| crystal | symmetry | case | theory | remark | result |
|---|---|---|---|---|---|
| Ca<sub>4</sub>Y<sub>4</sub>Si<sub>3</sub>SnNb<sub>4</sub>O<sub>24</sub> | P1, #1 | - | ML-r²SCAN | - | shear modulus G 63 GPa |
| Ba<sub>2</sub>CaBiO<sub>6</sub> | Fm-3m, #225 | - | ML-r²SCAN | - | ΔH<sub>f</sub> -2.2 eV atom⁻¹ |
| junction between Ga<sub>0.1875</sub>In<sub>0.8125</sub>As and In<sub>0.625</sub>Ga<sub>0.375</sub>As<sub>0.5</sub>P<sub>0.5</sub> (substrate: InP(001)) | - | - | ML-HSE06 + spin-orbit coupling | this method failed a lab check | valence-band edge of In<sub>0.8125</sub>Ga<sub>0.1875</sub>As above that of In<sub>0.625</sub>Ga<sub>0.375</sub>As<sub>0.5</sub>P<sub>0.5</sub> 0.2 eV |
| HgCa<sub>3</sub>Te<sub>4</sub> | I-42m, #121 | Te<sub>Hg</sub> defect, in the growth that favours it most | ML-r2SCAN+rVV10 with HSE06 band edges | further charges may be stable | E<sub>form</sub> (E<sub>F</sub> at midgap) 1.4 eV |
| amorphous Sc64Y36 oxide | - | - | ML-r2SCAN+rVV10 | a learned potential made the glass | formation energy per atom (E<sub>form</sub>) -3.8 eV atom⁻¹ |
| Y<sub>3</sub>NbO<sub>6</sub>(11-23) | R-3, #148 | - | ML-r²SCAN | - | ionization potential (IP) 3.0 eV |
| VCo<sub>6</sub>Ga | P4/mmm, #123 | - | ML-r²SCAN | - | ΔH<sub>f</sub> -0.1 eV atom⁻¹ |
| Ta (110)/hexagonal ZnS (10-10) [4H polytype] interface | - | - | ML-r2SCAN+rVV10 | this method failed a lab check | work of separation W<sub>sep</sub> 2.3 J/m2 |
| CaVO3F | P21/c | - | ML-r²SCAN | - | predicted VBM–CBM gap 3.5 eV |
| a-SiO<sub>2</sub>–HfCu interface | - | - | ML-r²SCAN | a learned potential made the glass; this method failed a lab check | effective work function (EWF) 3.9 eV |
| non-crystalline Ga<sub>8</sub>As<sub>14</sub>Te<sub>55</sub>Se<sub>23</sub> (at.%) | - | - | ML-HSE | a learned potential made the glass | predicted E<sub>g</sub> (without band tails) 1.4 eV |
| PtCoO<sub>2</sub> (0001)/Th<sub>3</sub>Sb<sub>4</sub> (110) | - | - | ML-r2SCAN+rVV10 with HSE06 band edges | this method failed a lab check | n-type barrier height 0.0 eV |
| MoB/4H-SiC (000-1) stack | - | - | ML-r2SCAN with HSE06 band edges | this method failed a lab check | n-type barrier height 1.2 eV |
| Ti<sub>2</sub>InC(10-12) | P6<sub>3</sub>/mmc, #194 | - | ML-r²SCAN | - | work function φ 3.4 eV |
| BaSrMo2O6 | Fm-3m | - | ML-r2SCAN, quasi-harmonic to first order | - | direction-averaged linear expansion coefficient α<sub>L</sub>(300 K) computed with the r2SCAN functional 7 ×10⁻⁶ K⁻¹ |
| interface between Al (001) and sinoite-structured Si<sub>2</sub>N<sub>2</sub>O (010) | - | - | ML-r2SCAN+rVV10 with HSE06 band edges | - | n-type barrier height 3.8 eV |